Output of a DFT surrogate for possibly hypothetical materials (not simulated directly):

We ran ML-r2SCAN with HSE06 band edges on the thallium self-interstitial in monoclinic TlSF [P21/m] (optimal growth conditions for forming the defect) (remark: further charges may be stable) and found that its formation energy with the Fermi level at midgap is 1.5 eV.